Estimates, from a fitted model

ML-estimated refractive index:
Tl2NiH12S2O14, 1.6
Tl2SnS4, 2.8
K2Ni2(SeO4)3, 1.7
RbCuF3 (rubidium copper trifluoride), 1.6
Rb2BaCr2O8, 1.8
Rb2GeBr6, 1.9
Ge3Al2Fe3O12, 1.9
RbLi0.97K0.03SeO4, 1.5